This document contains no calculations or measurements, only machine-learned estimates of what each named method would give. Some random noise has been added.

Result for the platinum interstitial at the Nb3Ga2/Si(110) interface (remark: an idealized interface), ML-r2SCAN meta-GGA level, segregation energy (final minus initial energy as the dopant leaves the semiconductor interior for the best interface site): -2.8 eV.
The segregation energy (minimum dopant energy over interface sites minus its energy within the semiconductor) for one sodium atom in an interstitial position at the junction of Ba0.8La0.2O1.1 and Si(001) (remark: an idealized interface; a learned potential made the glass), according to ML-r2SCAN meta-GGA, is -2.04 eV.
The best-site segregation energy (interface minus semiconductor interior) for a substitutional carbon atom sitting between the Er film and the Si(111) surface (remark: an idealized interface), according to ML-r2SCAN meta-GGA, is about -0.8 eV.
System: the Cu_i defect at the Ir (fcc)/Si(110) interface (remark: an idealized interface); functional: ML-r2SCAN meta-GGA; segregation energy (negative when the best interface site is more stable than a site inside the semiconductor): -1.2 eV.
Evaluating the segregation energy (dopant energy at the best interface site minus that inside the semiconductor) for tellurium on the Si sublattice at the interface of Pb on Si(001) (remark: an idealized interface) with ML-r2SCAN meta-GGA gives -2.8 eV.
With ML-r2SCAN meta-GGA, the dopant segregation energy for gallium on a host lattice site at the buried interface of TiAl2-covered Si(111) (remark: an idealized interface) is -1.4 eV.
Our ML-r2SCAN meta-GGA estimate of the energy of segregation (dopant at the optimal interface site minus dopant in the semiconductor) for the Dy0.9Si0.1O1.55/SiGe(001) interface with substitutional gallium on the Si site (remark: an idealized interface; a learned potential made the glass) is about 0.3 eV.
Q: What is the ML-r2SCAN meta-GGA bulk-to-interface segregation energy for an interface between SrSi and SiGe(110) containing an interstitial fluorine atom (remark: an idealized interface)? A: -1.3 eV.
Within ML-r2SCAN meta-GGA, the interface segregation energy (lowest-energy interface site minus semiconductor bulk site) for tin on a host lattice site at the SiGe(110) face beneath a layer of PtSn4 (remark: an idealized interface) comes to about -0.57 eV.
Note on the Sc0.8Y0.2O1.5/Si(001) interface with one gold atom in an interstitial position (remark: an idealized interface; a learned potential made the glass): bulk-to-interface transfer energy (dopant energy at the best interface site minus that in the semiconductor) with ML-r2SCAN meta-GGA is -1.0 eV.
